Estimates from a network trained on simulations for possibly hypothetical materials (not first-principles results):

Task: estimate the ML-DD-RSH-CAM result for a substitutional Ga impurity at the Zn site (Ga_Zn) in monoclinic Li₂ZnIn₂S₅ (Cm) (remark: further charges may be stable).
Answer: E(+1/0) - E_VBM 3.32 eV

Q: What does ML-HSE06 hybrid DFT give for O on S's site in Cd4SeS3 (R3m) (remark: further charges may be stable)?
A: The E(+1/0) - E_VBM is 0.01 eV.